Estimated by a model fitted to DFT

According to surrogate r²SCAN+rVV10, P-62m CaAgP(10-10) on P42/ncm AuI(001) has an ideal work of separation (W_sep) of 0.55 J/m^2.
At the surrogate r²SCAN+rVV10 level, C2/c Ta₆S (101̄) on P4/nmm LaCuOSe (101) (remark: this method failed a lab check: work of separation) shows an ideal work of separation (W_sep) of 2.02 J/m^2.
According to surrogate r²SCAN+rVV10, I4/m Ta₄N₅ (100) on Pnma PdSi (111) has an ideal work of separation (W_sep) of 2.28 J/m^2.
According to surrogate r²SCAN+rVV10, I4₁/amd ThCl₄ (001) on P4/nmm BaHCl (001) has an ideal work of separation (W_sep) of 0.3 J/m^2.
According to surrogate r²SCAN+rVV10, I4/mmm Mn₂Au (103) on P4/mmm PdHg (101) has an ideal work of separation (W_sep) of 2.31 J/m^2.
At the surrogate r²SCAN+rVV10 level, Fm3̄m PtSn₂ (111) on Pm3̄m PrMg (100) shows an ideal work of separation (W_sep) of 2.23 J/m^2.
According to surrogate r²SCAN+rVV10, Pnma TiB(001) on Fm-3m TiC(100) has an ideal work of separation (W_sep) of 4.9 J/m^2.
According to surrogate r²SCAN+rVV10, Pnma Ru₂Si (010) on I4̄2d CdSnAs₂ (110) (remark: this method failed a lab check: work of separation) has an ideal work of separation (W_sep) of 2.4 J/m^2.